Values estimated by a neural network for materials that may not exist (not first-principles results):

formula & symmetry & case & functional & remark & result \\
\hline
BaRb7Ag2O & I4mm & (110) surface & ML-r²SCAN & - & surface energy γ 0.1 J m-2 \\
Ca₆Ag₅Al(112) slab & Immm, No. 71 & - & ML-RPBE & - & hydrogen adsorption energy calculated with the RPBE functional -0.4 eV \\
SrSc₂Ni₂SbO₉ & Cm, No. 8 & - & ML-HSE & - & predicted energy band gap 1.2 eV \\
amorphous Fe58Hf42 oxynitride with 44% N & - & - & ML-r2SCAN+rVV10 & a learned potential made the glass & material density 7.8 g/cm3 \\
RbPt₂Se₃ & R3̄m, No. 166 & - & ML-r²SCAN & - & electronic contribution to the dielectric constant from r2SCAN 9 \\
a-Si₀.₇₂Y₀.₂₁La₀.₀₇O₁.₀₇N₀.₅₃ & - & - & ML-HSE & a learned potential made the glass & predicted electronic gap counting tail states 4.5 eV \\
MnGe₂(BO₃)₂ & C2/m, No. 12 & - & ML-r2SCAN+U+rVV10 and HSE06 & - & static dielectric constant ε0 7 \\
SrSi₇N₁₀ & Pc, No. 7 & missing N atom, defect formation energy minimized over growth conditions & ML-r2SCAN with HSE06 band edges & further charges may be stable & formation energy ΔEf with the Fermi level at the center of the bandgap 2.3 eV \\